Estimated by a model fitted to DFT

ML-predicted r²SCAN+rVV10 predicts that cubic SnTe(110) deposited on orthorhombic HfGeTe4(010) has a work of separation of 0.23 J/m².